Calculated results with some random noise added

hafnon, HfSiO4, P_Si-Ti_Hf pair / approximate HSE06 / pair binding energy (P_Si(+1) + Ti_Hf(-1) → P_Si–Ti_Hf(0)): 0.07 eV